Predictions of a model fitted to DFT for materials that may not exist (not simulated directly):

| crystal | symmetry | functional | shear elastic modulus [GPa] |
|---|---|---|---|
| orthorhombic dicobalt silicide | - | ML-GGA-PBEsol | 121 |
| Ru2O | Cmcm | ML-r²SCAN | 118 |
| Li4Ca3Si2N6 | P21/c | ML-r²SCAN+rVV10 | 75 |
| AmRh3O6 | C2/m | ML-r²SCAN | 59 |
| YScAgAu | F-43m | ML-r²SCAN | 30 |
| Sr3Y2CrBO10 | P-1 | ML-r²SCAN | 60 |
| Sr2Ti3SiPb2O12 | Imm2 | ML-r²SCAN | 63 |
| Pd5Pb3 | Pbam | ML-r²SCAN | 24 |
| Nb3Te2 | I4/mmm | ML-r²SCAN | 28 |
| SrIrIn | P213 | ML-r²SCAN | 15 |
| Mo2GaN | P21/m | ML-r²SCAN | 100 |
| SiWO4 | P21212 | ML-r²SCAN+U | 101 |
| Hf2Ni5AlP2 | P4/mbm | ML-GGA-PBEsol | 76 |
| SmNiGa4 | Cmcm | ML-r²SCAN | 52 |
| Mo5Ga2Sn | Fmmm | ML-r²SCAN | 99 |
| TaV4BSbS2 | P-3m1 | ML-r²SCAN | 60 |